Approximate values from a learned model for possibly hypothetical materials:

We ran ML-r²SCAN on iridium dissolved at low concentration in hexagonal Zr in P6$_{3}$/mmc and found that its solution energy relative to the elemental solute is -0.59 eV.
We ran ML-r2SCAN+rVV10 with HSE06 band edges on cubic ZrIr$_{3}$(110) on top of trigonal CaZn$_{2}$As$_{2}$(0001) (remark: this method failed a lab check) and found that its E$_{c}$ − E$_{F}$ at the interface is 0.73 eV.